Machine-learning estimates, not calculations

crystal, space group, case, theory, migration barrier [eV]
bixbyite Y₂O₃, -, "Y-vacancy-assisted migration of Y-site Cd, charge state -4", ML-predicted r2SCAN, 2.35
InP, F-43m, "I migration by the interstitial mechanism, zinc-blende, charge -1", ML-estimated HSE06, 0.95
C, Fd-3m, "Ni migration by the interstitial mechanism, diamond-cubic, charge +1", estimated r2SCAN, 0.34
wurtzite ZnO, -, "migration of the Ar interstitial, charge state 0", surrogate r2SCAN, 0.8
zinc-blende ZnS, -, "migration of the Pd interstitial, charge state +2", ML-estimated r2SCAN, 0.81
ordered ferroelectric Hf₀.₅Zr₀.₅O₂, -, "migration of the Cu interstitial, charge state +1", ML-predicted r2SCAN, 1.05
ordered crystalline InGaZnO₄, -, "migration of the Ta interstitial, charge state +4", ML-estimated HSE06, 1.46
Si2N2O, Cmc21, "Re migration by the interstitial mechanism, orthorhombic, charge +2", ML-r2SCAN, 0.85